formula, theory, remark, ΦBn [eV]
"Mo2C on Si(001), with segregated Ba", ML-r²SCAN with HSE06 band edges, this method failed a lab check, 0.26
PdSb/3C-SiC(001) stack, ML-r²SCAN with HSE06 band edges, this method failed a lab check, 0.61
CoSn2/Ge(110) stack, ML-r²SCAN with HSE06 band edges, this method failed a lab check, 0.64
TiSi/ZnSe(110) stack, ML-r²SCAN with HSE06 band edges, this method failed a lab check, 0.73
FeSn/SiGe(001) stack, ML-r²SCAN with HSE06 band edges, this method failed a lab check, 0.66
Cr3Si/4H-SiC(000-1) stack, ML-r²SCAN with HSE06 band edges, this method failed a lab check, 1.34
ScPt/AlGaN2(000-1) stack, ML-r²SCAN with HSE06 band edges, this method failed a lab check, 1.68
Nb6C5/3C-SiC(110) stack, ML-r²SCAN with HSE06 band edges, this method failed a lab check, 0.41
MgEr/O-terminated diamond(110) stack, ML-r²SCAN with HSE06 band edges, this method failed a lab check; 4f levels left out, 3.78
ErBi/AlSb(001) stack, ML-r²SCAN with HSE06 band edges, this method failed a lab check; 4f levels left out, 0.90
NbIr3/GaN(0001) stack, ML-r²SCAN with HSE06 band edges, this method failed a lab check, 1.65
HfSn/GaAs(110) stack, ML-r²SCAN with HSE06 band edges, this method failed a lab check, 0.50
PdSb/3C-SiC(110) stack, ML-r²SCAN with HSE06 band edges, this method failed a lab check, 0.62
PdGe/3C-SiC(001) stack, ML-r²SCAN with HSE06 band edges, this method failed a lab check, 0.62
MnSi/diamond(110) stack, ML-r²SCAN with HSE06 band edges, this method failed a lab check, 4.29
NbAl3/GaSb(001) stack, ML-r²SCAN with HSE06 band edges, this method failed a lab check, 0.34
C49-TiSi2/AlGaN2(10-10) stack, ML-r²SCAN with HSE06 band edges, this method failed a lab check, 1.33
Ta2B/4H-SiC(000-1) stack, ML-r²SCAN with HSE06 band edges, this method failed a lab check, 1.28
ScGa on AlSb(110), ML-r²SCAN with HSE06 band edges, this method failed a lab check, 0.74
VP4 on AlP(001), ML-r²SCAN with HSE06 band edges, this method failed a lab check, 0.73
TiGe2/AlGaN2(10-10) stack, ML-r²SCAN with HSE06 band edges, this method failed a lab check, 1.33
HfMo2/ZnO(0001) stack, ML-r²SCAN with HSE06 band edges, this method failed a lab check, -0.28
AuAl2/Si(001) stack, ML-r²SCAN with HSE06 band edges, this method failed a lab check, 0.68
Hf2Ga3 on AlN(000-1), ML-r²SCAN with HSE06 band edges, this method failed a lab check, 2.73